Machine-learning estimates, not calculations

estimated HSE06 gives Hf on O's site next to Li on Hf's site in HfO2 [Pca21] (remark: shallow levels aren't counted) a E(-2/-3) − E_VBM of 4.6 eV.
ML-estimated HSE06 predicts that a V_Si vacancy next to a Cu interstitial in α-quartz SiO2 (remark: shallow levels aren't counted) has a position of the -1/-2 level above the VBM of 5.02 eV.
estimated HSE06 gives an extra, interstitial fluorine atom beside an extra, interstitial cobalt atom in θ-Al2O3 (remark: shallow levels aren't counted) an energy of the -1/-2 transition above the valence band top of 6.54 eV.
ML-estimated HSE06 gives chlorine in place of one silicon atom beside gold in place of one silicon atom in diamond cubic Si [Fd-3m] (remark: shallow levels aren't counted) a ε(+1/0) referenced to the valence band edge of 0.64 eV.